GaSe monolayer contacted by PtTe / ML-r2SCAN+rVV10 / ideal work of separation (unrelaxed): 0.28 J/m^2